Estimated by a model fitted to DFT

At the estimated HSE06 hybrid DFT level, interstitial Si next to interstitial Si in diamond cubic Si (Fd-3m) shows a binding energy (positive if they attract) (between neutral defects) of 3.64 eV.
At the ML-estimated HSE06 hybrid DFT level, interstitial H next to interstitial vanadium (V, which isn't a vacancy) in wurtzite AlN (P63mc) shows a binding energy (positive if they attract) (Fermi level at mid-gap) of 1.33 eV.
According to ML-estimated HSE06 hybrid DFT, Li on Al's site next to interstitial Cr in alpha-Al2O3 (R-3c) has a binding energy (positive if they attract) (Li_Al(-2) + Cr_i(+1) → Li_Al–Cr_i(-1)) of 1.47 eV.
At the ML-predicted HSE06 hybrid DFT level, the Ag_Ga–Ge_Ga pair in β-Ga2O3 (C2/m) shows a binding energy (positive if they attract) (Ag_Ga(-1) + Ge_Ga(+1) → Ag_Ga–Ge_Ga(0)) of 0.59 eV.
At the surrogate HSE06 hybrid DFT level, the Ca_C–Li_i pair in 4H-CSi shows a binding energy (positive if they attract) (Ca_C(-1) + Li_i(+1) → Ca_C–Li_i(0)) of 1.56 eV.